Estimates for ideal, clean interfaces

- cubic NbN(100) on top of rhombohedral Bi2GeTe4(0001): estimated r2SCAN+rVV10 (remark: this method failed a lab check: work of separation) W_sep 0.8 J m-2
- rutile-structured GeO2(110)/Au(001) interface: estimated r2SCAN+rVV10 (remark: this method failed a lab check: a work of adhesion's change between two substrates) W_sep 0.8 J m-2
- tetragonal Gd2BiO2(103) on top of rhombohedral NaScO2(10-14): estimated r2SCAN+rVV10 (remark: this method failed a lab check: work of separation) W_sep 0.9 J m-2
- rhombohedral Sb(0001) on top of cubic CoSi(100): estimated r2SCAN+rVV10 W_sep 1.2 J m-2